ML estimates for known or invented materials (not simulated directly)

- AlAs/Zn0.8125Mg0.1875S0.5Se0.5 on ZnSe(001): ML-HSE06 + spin-orbit coupling (remark: this method failed a lab check) electron barrier from the first layer into the second -0.1 eV
- Al0.125Ga0.875As/Zn0.875Cd0.125Se on GaAs0.34P0.66(110): ML-HSE06 + spin-orbit coupling (remark: this method failed a lab check) electron barrier from the first layer into the second -0.2 eV